{"formula": "Ga0.5Al0.5As/Ge0.15625Si0.84375 on a (001) Ge substrate", "xc": "ML-HSE06 + SOC", "remark": "this method failed a lab check", "conduction band offset of the second layer with respect to the first layer [eV]": -0.8}